| formula | symmetry | method | density [g/cm³] |
|---|---|---|---|
| LaCrGa2O6 | Pmmm, #47 | ML-HSE06+D3 | 6.26 |